Rough figures, taken from calculations and perturbed at random.

The partition energy (inside Si0.5Ge0.5 less inside Si) for Bi substituting for Ge or Si at the Si₀.₅Ge₀.₅/Si(110) heterointerface (impurity sheet density 1.19×10¹⁴ cm⁻²) (remark: the alloy is an ordered stand-in), according to approximate HSE, is 0.08 eV.
If you need the partition energy (inside In0.25Ga0.75N less inside GaN) for interstitial Cl at the In₀.₂₅Ga₀.₇₅N/GaN(0001) interface (impurity sheet density 2.85×10¹⁴ cm⁻²), approximate HSE gives about -0.9 eV.
Approximate HSE predicts the partition energy (inside Si0.5Ge0.5 less inside Si) for interfacial Na_i in Si₀.₅Ge₀.₅/Si(111) (impurity sheet density 1.95×10¹⁴ cm⁻²) (remark: the alloy is an ordered stand-in) to be -0.2 eV.
If approximate r²SCAN is used for C substituting for Ge or Si at the Si₀.₇₅Ge₀.₂₅/Si(001) heterointerface (impurity sheet density 1.69×10¹⁴ cm⁻²) (remark: the alloy is an ordered stand-in), the resulting partition energy (inside Si0.75Ge0.25 less inside Si) is about 0.04 eV.
Result for Fe in place of Al or Ga at the interface of Al0.5Ga0.5As on GaAs(001) (1.56×10¹⁴ per cm²), approximate r²SCAN level, partition energy (inside Al0.5Ga0.5As less inside GaAs): about 0.00 eV.
We report the approximate HSE partition energy (inside GaP less inside Si) for interfacial Cu_i in GaP/Si(001) (impurity sheet density 1.69×10¹⁴ cm⁻²) as about 0.81 eV.
Our approximate r²SCAN estimate of the partition energy (inside Al0.25Ga0.75N less inside GaN) for boron substituted for aluminum or gallium at the interface between Al₀.₂₅Ga₀.₇₅N and the GaN(0001) substrate (impurity sheet density 2.85×10¹⁴ cm⁻²) is about -0.10 eV.
For reference, the approximate HSE partition energy (inside In0.25Ga0.75As less inside GaAs) for interstitial F at the In₀.₂₅Ga₀.₇₅As/GaAs(001) interface (impurity sheet density 1.56×10¹⁴ cm⁻²) is about -0.3 eV.
The approximate HSE prediction for the partition energy (inside Al0.5Ga0.5As less inside GaAs) of substitutional Te on the As site at the Al₀.₅Ga₀.₅As/GaAs(001) interface (impurity sheet density 1.56×10¹⁴ cm⁻²) is about 0.1 eV.
When S in place of As at the interface of In0.25Ga0.75As on GaAs(001) (1.56×10¹⁴ per cm²) is treated with approximate r²SCAN, the partition energy (inside In0.25Ga0.75As less inside GaAs) is about -0.11 eV.
In the case of substitutional Te on the As site at the AlAs/GaAs(001) interface (impurity sheet density 1.56×10¹⁴ cm⁻²), the partition energy (inside AlAs less inside GaAs) from approximate HSE is about 0.1 eV.
Going by approximate r²SCAN, the partition energy (inside Al0.25Ga0.75As less inside GaAs) for F as an interstitial at the interface of Al0.25Ga0.75As on GaAs(001) (1.56×10¹⁴ per cm²) should be -0.6 eV.
Within the approximate r²SCAN approximation, the partition energy (inside Si0.5Ge0.5 less inside Si) for Cl as an interstitial at the interface of Si0.5Ge0.5 on Si(001) (1.69×10¹⁴ per cm²) (remark: the alloy is an ordered stand-in) takes the value -0.05 eV.
The approximate HSE value of the partition energy (inside In0.5Ga0.5As less inside InP) for interstitial Cu at the In₀.₅Ga₀.₅As/InP(001) interface (impurity sheet density 1.43×10¹⁴ cm⁻²) is about -0.14 eV.
When substitutional P on the As site at the Al₀.₂₅Ga₀.₇₅As/GaAs(001) interface (impurity sheet density 1.56×10¹⁴ cm⁻²) is treated with approximate HSE, the partition energy (inside Al0.25Ga0.75As less inside GaAs) is -0.07 eV.
Applied to interfacial Li_i in GaAs/Ge(001) (impurity sheet density 1.55×10¹⁴ cm⁻²), approximate r²SCAN gives the partition energy (inside GaAs less inside Ge) as about 0.11 eV.
Approximate r²SCAN puts the partition energy (inside In0.5Ga0.5P less inside GaAs) for scandium substituted for gallium or indium at the interface between In₀.₅Ga₀.₅P and the GaAs(001) substrate (impurity sheet density 1.56×10¹⁴ cm⁻²) at -0.54 eV.
For reference, the approximate r²SCAN partition energy (inside Si0.5Ge0.5 less inside Si) for interfacial Cl_i in Si₀.₅Ge₀.₅/Si(001) (impurity sheet density 1.69×10¹⁴ cm⁻²) (remark: the alloy is an ordered stand-in) is 0.03 eV.
